Formula	Symmetry	System	Theory	Remark	Result
K3CrH7	Fmm2	neutral K vacancy, K-rich	ML-r²SCAN	-	E_form 2.22 eV
Ge–a-Nb0.6Sr0.4O1.9 interface	-	-	ML-r²SCAN with hybrid band edges	a learned potential made the glass; this method failed a lab check	conduction band step from the semiconductor to the insulator 1.85 eV
melt-quenched amorphous Hf19.7Si13.1La8.2O21.2N37.8	-	-	ML-r²SCAN+rVV10	a learned potential made the glass	formation energy per atom -2.22 eV/atom
ordered MnHf0.5Ti0.5O3	#146	-	ML-r²SCAN+U	-	hole eff. mass 5.8 m0
In0.75Ga0.25As/In0.1875Al0.8125As0.5Sb0.5 on InP(001)	-	-	ML-HSE06 + spin-orbit coupling	this method failed a lab check	conduction band step from the first layer to the second layer 1.09 eV
tetragonal GeO2(100) with an Al(111) overlayer, fit 2	-	-	ML-r²SCAN+rVV10 with HSE06 band edges	this method failed a lab check	n-type Schottky barrier height -0.15 eV
LaZnBi	I41md	neutral Zn vacancy, Zn-rich	ML-r²SCAN	-	E_form 0.36 eV
LaRuIO	#129	-	ML-HSE06	-	predicted E_gap 0.00 eV
ordered CsSrSi0.5Sn0.5GeP3	#12	-	ML-HSE06	-	predicted E_gap 1.69 eV
melt-quenched amorphous Al-Ta-Si-O (cation ratio Al:Ta:Si = 62:31:7)	-	-	ML-r²SCAN	a learned potential made the glass	zero-frequency dielectric constant 10.6
Pnma ZrPtGe(001) on Fd-3m Ge(100)	-	-	ML-r²SCAN+rVV10	this method failed a lab check	separation work 2.47 J/m^2
melt-quenched amorphous Y-Ta-Zn-Sr-O (cation ratio Y:Ta:Zn:Sr = 53:21:19:7)	-	-	ML-r²SCAN+rVV10	a learned potential made the glass	formation energy per atom -3.32 eV/atom
AlGaP (18.75% Al)/AlAsP (93.75% P) interface, pseudomorphic on GaAs0.625P0.375(001)	-	-	ML-HSE06 + spin-orbit coupling	this method failed a lab check	valence band step from the second layer to the first layer 0.48 eV
scandium fluoride	#221	substitutional Ti impurity at the Sc site (Ti(Sc))	ML-r²SCAN with HSE06 band edges	further charges may be stable	(1+/0) defect level above the top of the valence band 5.64 eV
melt-quenched amorphous Si-La-O (cation ratio Si:La = 66:34)	-	-	ML-r²SCAN	a learned potential made the glass	formation energy per atom -3.21 eV/atom
mercuric chloride	#62	Cl vacancy (V(Cl)) diffusion, ion charge: -1, path: the easiest	ML-r²SCAN+rVV10 on a learned potential's paths	-	migration energy 0.47 eV
C17H14N2O4(100)	#2	from the bulk band edges	ML-HSE06	-	ionization potential (IP) 5.84 eV
Y4Ru3Pt9	Pm-3m	(111) surface	ML-r²SCAN	-	surface energy γ 1.78 J/m^2
Nb5Sn(110)	#65	-	ML-r²SCAN	-	workfunction 4.33 eV
amorphous Co51La49 oxide	-	-	ML-r²SCAN+rVV10	a learned potential made the glass	formation energy per atom -2.81 eV/atom
Hf dissolved in Co (hcp) at 600 K	-	-	ML-r²SCAN	-	ΔG_seg at grain boundaries -0.68 eV
P63mc GaN(11-20) on P-4m2 CdZnTe2(100) [zincblende (110)]	-	-	ML-r²SCAN+rVV10	this method failed a lab check	separation work 0.61 J/m^2
1L-WS2–a-Hf0.7Al0.3O1.5 interface	-	-	ML-r²SCAN with hybrid band edges	a learned potential made the glass; this method failed a lab check	conduction band step from the semiconductor to the insulator 2.06 eV
Zr2TaGa	#225	-	ML-r²SCAN	-	ħω_p 4.78 eV
LiBiSe2	#227	-	ML-r²SCAN	-	low-frequency dielectric constant 106
CrMnAl4	P4/mmm	(101) surface	ML-r²SCAN	-	surface energy γ 1.64 J/m^2
Li4InF7	F-43m	-	ML-r²SCAN	-	bulk modulus B 53 GPa
CrThN2(101)	#99	-	ML-r²SCAN	-	workfunction 3.12 eV
amorphous Hf69Si31 oxynitride with 11% N	-	-	ML-r²SCAN+rVV10	a learned potential made the glass	modulus of elasticity 128 GPa
CaHI(001) with a ThGe(100) overlayer	-	-	ML-r²SCAN+rVV10 with HSE06 band edges	this method failed a lab check	n-type Schottky barrier height 0.91 eV
As2Te2S	R-3m	(01-111) surface, from the bulk band edges	ML-HSE06	-	ionization potential (IP) 5.13 eV
KInSe2	#138	-	ML-r²SCAN	-	enthalpy of formation -1.09 eV/atom